# Approximate values from a learned model for known or invented materials

ML-r²SCAN+rVV10 predicts that non-crystalline Zr57H43 (2.053 g/cc) (remark: a learned potential made the glass) has a bond length (mean) of 2.506 Å. ML-r²SCAN+rVV10 predicts that non-crystalline Sb25Te48S27 (remark: a learned potential made the glass) has a bond length (mean) of 2.697 Å. ML-r2SCAN predicts that amorphous Si60Y15Zr12Hf13 (remark: a learned potential made the glass) has a bond length (mean) of 2.876 Å. ML-r²SCAN+rVV10 predicts that non-crystalline (Y2O3)0.242(TiO2)0.41(SiO2)0.348 (remark: a learned potential made the glass) has a bond length (mean) of 2.059 Å. ML-r²SCAN+rVV10 gives non-crystalline Sn8Sb24Se68 (remark: a learned potential made the glass) a bond length (mean) of 2.612 Å. ML-r²SCAN+rVV10 predicts that non-crystalline (ZrO2)0.822(La2O3)0.081(HfO2)0.097 (remark: a learned potential made the glass) has a bond length (mean) of 2.194 Å. ML-r²SCAN+rVV10 gives amorphous Ge16Se49S35 (remark: a learned potential made the glass) a bond length (mean) of 2.285 Å. ML-r²SCAN+rVV10 gives non-crystalline Ge40P19Te29Se12 (remark: a learned potential made the glass) a bond length (mean) of 2.533 Å.